Machine-learning estimates for known or invented materials (not simulated directly):

When the As_{La} defect in AlAs₂La [R3m, #160] (in the growth that favours it most) is calculated with ML-r²SCAN with HSE06 band edges (remark: further charges may be stable), the formation energy with Fermi level in mid gap is 1.45 eV. We ran ML-r²SCAN+rVV10 on AlNaSe₂ [I4/mcm, #140] and found that its bulk modulus is 33.4 GPa. When La2AuGaTe5 [P21/c] is calculated with ML-r²SCAN, the mean electron effective mass is 0.56 electron masses. When As₄Ni₆Y [P6̄m2, #187] is calculated with ML-r²SCAN, the plasma frequency is 3.25 eV. When a F₃N₂O₁₂PZn₆(100) slab [C2/c, #15] is calculated with ML-r²SCAN, the surface energy is 0.53 J/m². We ran ML-r²SCAN on an Au₁₂La₉MnPt₄Zn₆(001) slab [Amm2, #38] and found that its surface energy is 1.02 J/m². We ran ML-r²SCAN+rVV10 with HSE06 band edges on the 1L-GeSe/Au(110) interface (remark: this method failed a lab check) and found that its electron barrier is 0.95 eV. When an Al₃AsPtV₃(110) slab [P1̄, #2] is calculated with ML-RPBE, the adsorption energy of S by RPBE is -1.89 eV. We ran ML-r²SCAN on B₉CCoMo₂Sc₂ [P4mm, #99] and found that its plasma frequency is 3.17 eV. We ran ML-r²SCAN+rVV10 with HSE06 band edges on a Nb₅Se₄(110) contact to CaF₂(111) (remark: this method failed a lab check) and found that its electron barrier is 2.83 eV. We ran ML-r²SCAN, quasi-harmonic to first order on In₁₆Sb₁₅Si [I4̄3m, #217] and found that its mean linear thermal expansion at 300 K by r2SCAN is 5.9 10⁻⁶/K. When melt-quenched amorphous Si₂₅.₆Al₈Ti₁O₆₅.₃ is calculated with an ML model of a learned potential, the density is 2.28 g/cm³.